# Neural-network predictions for known or invented materials (not first-principles results)

formula	space group	case	theory	remark	result
glassy W0.19Te0.47Se0.34	-	-	ML-r2SCAN+rVV10	a learned potential made the glass	formation energy -0.15 eV/atom
Ag2CdAlS4	I4/mmm	-	ML-r2SCAN+rVV10	-	shear modulus 29.2 GPa
InTl2Sb2Se4Cl3	C2/m, #12	at 300 K	ML-r2SCAN+rVV10	-	isotopically pure lattice thermal conductivity 0.63 W/(m K)
AlB2-type GdB2	-	-	ML-r²SCAN	-	plasma frequency 4.93 eV
Ag2CuSbS4	I-4	(112) surface, from the bulk band edges	ML-HSE06	-	ionization energy 6.13 eV
AsRhSe	P2_13, #198	rhodium vacancy	ML-r2SCAN with HSE06 band edges	further charges may be stable	transition level above valence band (0/-1) 0.70 eV
Hf2Mn2Sr	P6_3/mmc, #194	-	ML-r²SCAN	-	shear modulus 33.0 GPa
Ga4PtCu3Ba2	P-4m2, #115	-	ML-r²SCAN	-	plasma frequency 4.43 eV
SrBaAsNO3	P2/m, #10	-	ML-r²SCAN	-	static dielectric constant 13.8
(11-2)-oriented V3ScO8 surface	C2/m, #12	-	an ML model of the study of adsorption in HSE06+D4 (starting from r2SCAN's structures)	-	adsorption energy of OH by HSE06+D4 0.25 eV
NbTaCu6Se8	F-43m, #216	hydrogen interstitial	ML-HSE06	further charges may be stable	transition level above valence band (0/-1) 1.47 eV
(001)-oriented Fe6AlNb2Si5 surface	Pm, #6	-	ML-r²SCAN	-	surface energy 1.97 J/m²
NaHP2Se6	C2/c, #15	-	ML-r2SCAN+rVV10	-	hole mass 1.74 m_e
Si(100) with a La4Rh3 overlayer, with interfacial In	-	-	ML-r2SCAN with HSE06 band edges	this method failed a lab check	electron barrier 0.28 eV
amorphous Si47Al27Sr26 oxide	-	-	an ML model of a learned potential	-	density 3.03 g/cm³
glassy Ge0.42As0.1S0.48	-	-	ML-r2SCAN+D3	a learned potential made the glass	predicted gap without tail states 1.68 eV
glassy As0.11Sb0.03S0.86	-	-	ML-r2SCAN with HSE06's shift	a learned potential made the glass; this method failed a lab check	predicted Tauc gap 2.22 eV
Co2Na3H3O6	P1, #1	-	ML-r²SCAN	without LO-TO splitting	highest zone-center phonon 3288 cm⁻¹
Ba2ZrTiAs4	P2/m	-	ML-r²SCAN	-	plasma frequency 1.91 eV
glassy Ge0.15Sb0.24Te0.44Se0.17	-	-	an ML model of a learned potential	-	density 5.47 g/cm³
V2GaC(0001) (P6_3/mmc)/InGaP2(100) (P-4m2) [zincblende (110)] interface	-	-	ML-r2SCAN+rVV10	this method failed a lab check	work of separation 3.28 J/m²
a-Ta0.72Nb0.2Mg0.08	-	-	ML-r²SCAN	a learned potential made the glass	formation energy 0.23 eV/atom
Si(100) with a RhIn overlayer, with interfacial In	-	-	ML-r²SCAN	-	interface energy 0.15 J/m²
LiPr2(GeN2)2F3	C2/c	-	ML-r²SCAN	-	static dielectric constant 16.9
Au2Ag3Ni6Sr	R3m, #160	-	ML-r²SCAN	-	shear modulus 44.2 GPa
ZnSr2O3	C2/c, #15	nickel incorporated on the strontium sublattice	ML-r2SCAN+rVV10 with HSE06 band edges	further charges may be stable	transition level above valence band (0/-1) 2.94 eV
HfO2(10-1) (P2_1/c)/YAlO3(001) (Pnma) interface	-	-	ML-r2SCAN+rVV10	this method failed a lab check	work of separation 2.64 J/m²
single-layer WSSe (Se side down) contacted by Ag(111)	-	-	ML-r2SCAN+rVV10 with HSE06 band edges	this method failed a lab check	electron barrier 0.70 eV
(001)-oriented GeAs surface	C2/m, #12	-	ML-r²SCAN	-	surface energy 0.07 J/m²
Ta12Nb36Sn3Sb4Ru9	P6_3mc, #186	-	ML-r²SCAN	-	bulk modulus 200 GPa
Sn3Ga9Sc4YBa6	P6/mmm, #191	-	ML-r²SCAN	-	shear modulus 30.4 GPa
Na2Sr4(O2)5	C2/c	(001) surface	ML-r²SCAN	-	ionization energy 3.63 eV